Machine-learning estimates, not calculations

ML-predicted r2SCAN predicts that vacancy-mediated Sc_Si (V_Si partner), q = +1 in 4H-SiC has a kinetic barrier to long-range diffusion of 5.54 eV.